At the ML-DD-RSH-CAM with spin-orbit coupling level, TiGeF₆ in No. 146 shows an estimated band gap of 7.46 eV.
At the ML-HSE level, RbAuH₄ in No. 15 shows an estimated band gap of 4.46 eV.